In place of calculations or measurements, all entries below give a machine-learned model's estimate of what the named method would yield. Some random noise has been added.

Turning to the Te-on-Si substitution at the buried interface of ZrIr<sub>3</sub>-covered Si(111) (remark: an idealized interface), the ML-predicted DFT (r2SCAN) interfacial segregation energy amounts to -2.0 eV.
[ML-predicted hybrid DFT (HSE06)] The association energy (isolated defects minus complex) for neutral pair from neutral constituents for interstitial F next to interstitial Ru in diamond cubic Si (Fd-3m) is 0.4 eV.
Turning to the NiAl(110)-on-BeAl<sub>2</sub>O<sub>4</sub>(100) interface carrying O impurities at 1.2e15 cm⁻² (remark: not checked against measurements), the ML-predicted DFT (r2SCAN) impurity-modified work of separation amounts to 1.71 J/m².
With ML-predicted DFT (r2SCAN), the segregation energy (dopant energy at the best interface site minus that inside the semiconductor) for the IrO<sub>2</sub>/Si(111) interface with In on a host lattice site (remark: an idealized interface) is about -1.79 eV.
System: Ba on Ge's site next to Li on Ge's site in zinc-blende SiGe (F-43m, an ordered alloy); functional: ML-predicted hybrid DFT (HSE06); binding energy of the complex (> 0 is attractive) for neutral defects: 1.9 eV.
Using ML-predicted DFT (r2SCAN), we find that the work of separation (relaxed separated slabs minus the joined interface, per unit area, with the impurity on its preferred side) for the Cu(111)/B-ended ZrB<sub>2</sub>(0001) interface with a sheet density of 3.3e14 Cl atoms per cm² (remark: not checked against measurements) is 1.98 J/m².
For a system consisting of Ag(111)/Mo-ended Mo<sub>2</sub>B(001) with 6.5e14 Mg atoms per square centimetre between film and substrate (remark: not checked against measurements), the ML-predicted DFT (r2SCAN) relaxed adhesion energy (work per area to split the interface, minimized over which surface keeps the impurity) is about 2.0 J/m².
Note on the Hf interstitial held at a vacant site bordered by two In in substitutional positions in germanium (remark: all defects neutral): binding energy of the added interstitial with ML-predicted hybrid DFT (HSE06) is 2.27 eV.
ML-predicted DFT (r2SCAN) predicts the energy of segregation (dopant at the optimal interface site minus dopant in the semiconductor) for B on the Si sublattice placed at the CoSi-on-Si(111) interface (remark: an idealized interface) to be -0.84 eV.
If ML-predicted r²SCAN+rVV10 is used for the Tl(0001)-on-KBr(001) interface carrying an amount of B equivalent to 0.92 ML (remark: this method failed a lab check: a work of adhesion's change between two substrates), the resulting relaxed film-substrate work of separation is 0.3 J/m².
Note on the Mo(110)/SrO-ended SrTiO<sub>3</sub>(001) junction incorporating N at 0.56 monolayer coverage (remark: not checked against measurements): relaxed interfacial work of separation with ML-predicted DFT (r2SCAN) is 0.9 J/m².
[ML-predicted DFT (r2SCAN)] The segregation energy (minimum dopant energy over interface sites minus its energy within the semiconductor) for the Zn_i defect where Pt meets Si(111) (remark: an idealized interface) is -3.2 eV.
Property: overall cluster binding energy (all species neutral, positive when more stable than the fully separated parts); system: a complex of one vacancy and one S and one As on adjoining lattice sites in diamond cubic elemental silicon (No. 227); ML-predicted hybrid DFT (HSE06) value: 4.7 eV.
Note on the In_Sn–Zr_i pair in α-OSn (No. 129): binding energy Eb (energy cost of separating the pair) for neutral defects with ML-predicted hybrid DFT (HSE06) is 1.4 eV.
